Surrogate-model predictions

[ML-predicted r2SCAN+rVV10] cubic aluminum phosphide (110)/rhombohedral antimony telluride (0001): work of separation W_sep = 0.27 J m-2
[ML-predicted r2SCAN+rVV10] titanium nitride (001) bonded to α-cristobalite-structured silica(111) (remark: this method failed a lab check: a work of adhesion's change between two substrates): work of separation W_sep = 1.52 J m-2
[ML-predicted r2SCAN+rVV10] Pm-3m TmIn3(100) on P21/c Co2Al9(001): work of separation W_sep = 2.39 J m-2
[ML-predicted r2SCAN+rVV10] cubic SrPd₂(111)/orthorhombic strontium zinc oxide (001) (remark: this method failed a lab check: work of separation): work of separation W_sep = 1.41 J m-2
[ML-predicted r2SCAN+rVV10] trigonal silver subfluoride (101̄0)/orthorhombic AuSn₄(010): work of separation W_sep = 1.09 J m-2
[ML-predicted r2SCAN+rVV10] orthorhombic niobium monoboride (001)/orthorhombic CaAg(010): work of separation W_sep = 1.93 J m-2
[ML-predicted r2SCAN+rVV10] I-42m Ag2BaGeS4(001) on P63/mmc K3As(0001): work of separation W_sep = 0.67 J m-2
[ML-predicted r2SCAN+rVV10] P3121 BeF2(10-10) on Cmcm TlI(010): work of separation W_sep = 0.36 J m-2
[ML-predicted r2SCAN+rVV10] orthorhombic LaRh(010)/hexagonal titanium diboride (0001): work of separation W_sep = 3.16 J m-2
[ML-predicted r2SCAN+rVV10] P4132 Mo3Al2C(100) on Pca21 HfO2(100) (remark: this method failed a lab check: work of separation): work of separation W_sep = 2.29 J m-2
[ML-predicted r2SCAN+rVV10] scheelite calcium tungstate (112)/orthorhombic K₂PtS₂(001): work of separation W_sep = 0.36 J m-2
[ML-predicted r2SCAN+rVV10] AlB2-type ThNi₂(0001)/hexagonal zirconium(101̄0): work of separation W_sep = 4.51 J m-2
[ML-predicted r2SCAN+rVV10] titanium disilicide (010) (Fddd)/hexagonal dysprosium(0001): work of separation W_sep = 2.92 J m-2
[ML-predicted r2SCAN+rVV10] cubic LaMg₂(100)/hexagonal tantalum diboride (101̄2): work of separation W_sep = 3.51 J m-2
[ML-predicted r2SCAN+rVV10] cubic lutetium monosulfide (100)/B2 TiRe(111): work of separation W_sep = 2.9 J m-2
[ML-predicted r2SCAN+rVV10] hexagonal Ti₂AlC(0001)/trigonal dititanium oxide (011̄1): work of separation W_sep = 3.79 J m-2
[ML-predicted r2SCAN+rVV10] C2/m Ni3Sn4(001) on P-3m1 BaMg2Sb2(0001) (remark: this method failed a lab check: work of separation): work of separation W_sep = 1 J m-2
[ML-predicted r2SCAN+rVV10] rutile iridium oxide (100)/MoSi2-type OsAl₂(101) (remark: this method failed a lab check: work of separation): work of separation W_sep = 4.94 J m-2
[ML-predicted r2SCAN+rVV10] Pbcn W2C(101) on Fm-3m SrS(100) (remark: this method failed a lab check: work of separation): work of separation W_sep = 1.23 J m-2
[ML-predicted r2SCAN+rVV10] P42/mnm IrO2(110) on Im-3m Mo(110): work of separation W_sep = 4.4 J m-2
[ML-predicted r2SCAN+rVV10] tetragonal tin(100)/monoclinic CuAl(001): work of separation W_sep = 1.95 J m-2
[ML-predicted r2SCAN+rVV10] Fm-3m Co2MnSi(111) on P63/m Nb3Se4(11-20): work of separation W_sep = 2.01 J m-2
[ML-predicted r2SCAN+rVV10] P63/mmc Ti(10-10) on I4/mcm Co2B(211): work of separation W_sep = 5.3 J m-2
[ML-predicted r2SCAN+rVV10] P-3m1 Sc2C(0001) on Fd-3m LuRh2(111): work of separation W_sep = 3.81 J m-2